| compound | space group | system | method | ionization potential [eV] |
|---|---|---|---|---|
| monoclinic Ga1 In15 O40 Pb8 | Cm | (111̄) face, from the bulk band edges | ML-HSE06 | 7.6 |